The (20-21) surface of LaNi4Al6 in P-6m2 was studied in ML-RPBE, where its E_ads of OH (RPBE) equals -1.32 eV.
Within ML-RPBE, C3S2Zr2(10-17) surface in R-3m, no. 166 is found to have a DFT (RPBE) adsorption energy for H* of -0.02 eV.
Within ML-r2SCAN, GaN3Sr3(10-11) surface in P6_3/m, no. 176 is found to have an adsorption energy of OOH calculated with the r²SCAN functional of 2.23 eV.
The (001) surface of GaTiN in P4/nmm was studied in ML-RPBE, where its E_ads of CH3 (RPBE) equals 0.59 eV.
Within ML-BEEF-vdW, on RPBE's structures, Hf4Mg2N(111) surface in Fd-3m, no. 227 is found to have an O adsorption energy (BEEF-vdW) of -3.40 eV.
RuSSn(011) surface in P2_1/c, no. 14 was studied in an ML model of the study of adsorption in HSE06 (starting from r2SCAN's structures), where its hydrogen adsorption energy calculated with the HSE06 hybrid functional equals -0.40 eV.
As2BaSn(110) surface in I-42d, no. 122 was studied in ML-RPBE, where its DFT (RPBE) adsorption energy for C* equals 3.88 eV.
Within an ML model of the study of adsorption in HSE06 (starting from r2SCAN's structures), As3CaGeRh6(0001) surface in P-6m2, no. 187 is found to have a nitrogen adsorption energy calculated with the HSE06 hybrid functional of 0.08 eV.
Within an ML model of the study of adsorption in HSE06 (starting from r2SCAN's structures), Au7N4Si4(10-10) surface in P6_3/m, no. 176 is found to have a sulfur adsorption energy calculated with the HSE06 hybrid functional of -0.90 eV.
Within ML-r2SCAN, AsCaPSn(001) surface in I2_12_12_1, no. 24 is found to have a DFT-r2SCAN adsorption energy of atomic carbon of 3.62 eV.
Cd2O4Sr(011) surface in Fmmm, no. 69 was studied in ML-RPBE, where its E_ads of CH3 (RPBE) equals 0.41 eV.
Within ML-RPBE, the (10-17) surface of LaZn3 in R-3m is found to have an E_ads of OH (RPBE) of -1.41 eV.
The (101) surface of Na2NbO4 in I4/mmm was studied in ML-r2SCAN, where its DFT-r2SCAN adsorption energy of atomic fluorine equals 0.38 eV.
Pd2Rh3Si(10-10) surface in P6_3/mmc, no. 194 was studied in ML-RPBE, where its E_ads of CO (RPBE) equals -1.73 eV.
Within an ML model of the study of adsorption in HSE06+D4 (starting from r2SCAN's structures), magnesium silicon nitride(010) surface in P2_1/c, no. 14 is found to have an O* adsorption energy ΔE_ads (hybrid DFT, HSE06+D4) of 1.39 eV.
The (10-1) surface of NaHf3N4 in C2/m was studied in an ML model of the study of adsorption in HSE06+D4 (starting from r2SCAN's structures), where its HSE06-D4 adsorption energy of NH3 equals -0.92 eV.
Au2La5Sb2Sr3(01-14) surface in P-3m1, no. 164 was studied in ML-RPBE, where its DFT (RPBE) adsorption energy for O* equals -3.10 eV.
SiZn3(110) surface in Pnma, no. 62 was studied in ML-RPBE, where its DFT (RPBE) adsorption energy for S* equals -0.76 eV.
CaCuNbNdO6(010) surface in Pc, no. 7 was studied in ML-RPBE, where its DFT (RPBE) adsorption energy for H* equals -0.82 eV.
Ga5LaPt(112) surface in P4/mmm, no. 123 was studied in ML-RPBE, where its DFT (RPBE) adsorption energy for N* equals 0.14 eV.
Within ML-RPBE, the (102) surface of Ba3CuGa4 in Pmmn is found to have a DFT (RPBE) adsorption energy for H* of -0.29 eV.
Within ML-RPBE, GaPd4Sb(102) surface in Pnma, no. 62 is found to have a DFT (RPBE) adsorption energy for Cl* of -0.72 eV.
Au8Pd2Pt(100) surface in C2/m, no. 12 was studied in ML-RPBE, where its DFT (RPBE) adsorption energy for H* equals 0.00 eV.
Within ML-BEEF-vdW, on RPBE's structures, Al2Hf2Ru5Zr4(001) surface in I4/mmm, no. 139 is found to have a H adsorption energy (BEEF-vdW) of -0.41 eV.
ordered Hf0.4Zr0.6Ge(110) surface in Cmcm, no. 63 was studied in ML-RPBE, where its DFT (RPBE) adsorption energy for N* equals -0.79 eV.
Mn4TaTi(211) surface in F-43m, no. 216 was studied in an ML model of the study of adsorption in HSE06+D4 (starting from r2SCAN+rVV10's structures), where its S* adsorption energy ΔE_ads (hybrid DFT, HSE06+D4) equals -3.51 eV.
Within ML-RPBE, RhSiZr2(011) surface in Pmc2_1, no. 26 is found to have a DFT (RPBE) adsorption energy for H* of -0.86 eV.
Within an ML model of the study of adsorption in HSE06 (starting from r2SCAN's structures), ferric titanate(013) surface in Pnma, no. 62 is found to have a fluorine adsorption energy calculated with the HSE06 hybrid functional of 1.00 eV.
Within ML-RPBE, CoGa2P5(100) surface in Pbam, no. 55 is found to have a DFT (RPBE) adsorption energy for H* of -0.20 eV.
Within ML-r2SCAN, yttrium(001) surface in Cmcm, no. 63 is found to have an adsorption energy of CO calculated with the r²SCAN functional of -3.52 eV.
Be2Rh2Zn(001) surface in I4/mmm, no. 139 was studied in ML-r2SCAN, where its adsorption energy of CO calculated with the r²SCAN functional equals -1.09 eV.
Within ML-r2SCAN, the (11-22) surface of Cr5Ge2C in P3 is found to have a DFT-r2SCAN adsorption energy of atomic carbon of 1.60 eV.